Surrogate-model predictions

Crystal, Space group, Case, Method, Remark, Result
CaF2, Fm-3m, Ta on Ca's site next to interstitial N, surrogate HSE06, -, energy released by the reaction Ta_Ca(+2) + N_i(0) → Ta_Ca–N_i(+2) 2.41 eV
theta-Al2O3, -, 1NN complex of Te at a site normally held by O with a single Nb atom replacing Al, surrogate HSE06, -, complex binding energy for total charge +1 0.63 eV
HfO2, Pca21, Sc atom occupying a Hf site next to Sn at a Hf site, ML-HSE06, -, defect-pair binding energy for Sc_Hf(0) + Sn_Hf(0) → Sc_Hf–Sn_Hf(0) 0.08 eV
"crystalline InGaZnO4, with Ga and Zn ordered in rows", -, Y replacing a Ga atom beside As at a Ga site, ML-estimated HSE06, -, pair binding energy at total charge +2 0.17 eV
monoclinic ZrO2, P21/c, Cl on O's site next to Fe on Zr's site, ML-predicted HSE06, -, binding energy of the +4 complex 0.13 eV
GeO2, P42/mnm, "interstitial W in charge state +2, rutile", surrogate r2SCAN, -, kinetic barrier to long-range diffusion 1.58 eV
c-BN, -, C substituting for N paired with Ca replacing a B atom, ML-estimated HSE06, shallow levels aren't counted, thermodynamic charge transition level (+3/+2) from the valence band 0.12 eV
β-SiC, -, complex of chlorine at a carbon site and titanium at a silicon site, ML-estimated HSE06, -, binding energy for all-neutral constituents 0.92 eV
diamond cubic Si, -, F interstitial and an extra Si atom between lattice sites on neighbouring sites, ML-predicted HSE06, -, binding energy (positive if they attract) (F_i(+1) + Si_i(0) → F_i–Si_i(+1)) 1.98 eV
wurtzite AlN, -, Cl on N's site next to Mn on Al's site, ML-estimated HSE06, -, reaction energy gain for Cl_N(0) + Mn_Al(-1) → Cl_N–Mn_Al(-1) 0.99 eV
C, -, "Cr_i^+3, diamond-cubic", ML-r2SCAN, -, migration barrier 2.13 eV
α-quartz SiO2, -, S_O substitution next to substitutional Sc on the Si sublattice, estimated HSE06, shallow levels aren't counted, transition level above valence band (+4/+3) 0.11 eV
wurtzite GaN, -, Lu_Ga-Ta_Ga complex, ML-HSE06, -, charge-conserving binding energy for Lu_Ga(0) + Ta_Ga(+2) → Lu_Ga–Ta_Ga(+2) 0.17 eV
zinc-blende GaAs, F-43m, substitutional Si on the As sublattice next to interstitial Li, surrogate HSE06, -, neutral complex dissociation energy 1.72 eV
β-Ga2O3, -, beryllium substituting for gallium paired with potassium on the gallium site, ML-predicted HSE06, -, complex binding energy with E_F at mid-gap 0.12 eV
zircon-type HfSiO4, -, Ti at a site normally held by Si and Mg at a site normally held by Hf on neighbouring sites, ML-estimated HSE06, -, association energy for Mg_Hf(0) + Ti_Si(0) → Mg_Hf–Ti_Si(0) 0.51 eV
tetragonal SrTiO3, -, V_Ti-Co_i pair, estimated HSE06, -, binding energy of the +1 complex 1.82 eV